Surrogate-model predictions

ML-estimated r2SCAN+rVV10 predicts that Pm-3m SrTl(110) on R-3m LiRhO2(10-14) (remark: this method failed a lab check: work of separation) has a work of separation of 2.37 J/m^2.
ML-estimated r2SCAN+rVV10 gives hexagonal Hf(10-10) covered by hexagonal Re(10-10) a work of separation of 5.05 J/m^2.
ML-estimated r2SCAN+rVV10 gives rhombohedral CaCO3(0001) covered by γ-Ni(111) (remark: this method failed a lab check: work of separation) a work of separation of 0.84 J/m^2.
ML-estimated r2SCAN+rVV10 gives hexagonal K3Bi(0001) covered by hexagonal Nd(0001) (remark: this method failed a lab check: work of separation) a work of separation of 0.44 J/m^2.
ML-estimated r2SCAN+rVV10 gives Im-3m Na(110) on P-6m2 ZrTe(10-11) a work of separation of 0.82 J/m^2.
ML-estimated r2SCAN+rVV10 predicts that I41md TaP(103) on R-3m Bi3Se4(0001) has a work of separation of 0.78 J/m^2.
ML-estimated r2SCAN+rVV10 predicts that cubic TiN(100) covered by monoclinic CoGe(110) has a work of separation of 2.43 J/m^2.
ML-estimated r2SCAN+rVV10 predicts that orthorhombic perovskite YScO3(001) covered by TaN(11-20) [P-6m2] (remark: this method failed a lab check: work of separation) has a work of separation of 1.94 J/m^2.
ML-estimated r2SCAN+rVV10 gives rhombohedral Ba2PCl(10-14) covered by cubic BP(110) a work of separation of 0.93 J/m^2.
ML-estimated r2SCAN+rVV10 gives P6/mmm HfB2(11-20) on P4/nmm Ta2Se(001) a work of separation of 1.14 J/m^2.
ML-estimated r2SCAN+rVV10 predicts that trigonal PtSe2(0001) covered by TiAl3-type NbGa3(101) has a work of separation of 1.13 J/m^2.
ML-estimated r2SCAN+rVV10 gives hexagonal Dy(0001) covered by hexagonal Sr(0001) a work of separation of 1.34 J/m^2.
ML-estimated r2SCAN+rVV10 gives cubic Laves phase YRh2(111) covered by hexagonal Mg(10-10) a work of separation of 2.55 J/m^2.
ML-estimated r2SCAN+rVV10 gives CsCl-type PrMg(110) covered by tetragonal TiGa3(112) a work of separation of 2.25 J/m^2.
ML-estimated r2SCAN+rVV10 gives body-centered cubic Nb(110) covered by cubic Fe(111) a work of separation of 4.62 J/m^2.
ML-estimated r2SCAN+rVV10 gives trigonal SnS2(0001) covered by tetragonal AuI(001) a work of separation of 0.22 J/m^2.